amorphous Y$_{0.28}$Si$_{0.27}$Ba$_{0.26}$Zr$_{0.19}$O$_{1.6}$ by ML-r2SCAN+rVV10 (remark: a learned potential made the glass) -> formation energy -3.48 eV/atom
amorphous Ga$_{0.24}$Te$_{0.19}$Se$_{0.44}$S$_{0.13}$ by ML-r2SCAN+D3 (remark: a learned potential made the glass) -> formation energy -0.33 eV/atom